A fitted model's guesses for known or invented materials (not simulated directly)

With ML-r2SCAN, we obtain for Al4GaCuAs8 (space group P-42m, #111) a band strength A of the most intense IR absorption of 1178 km/mol.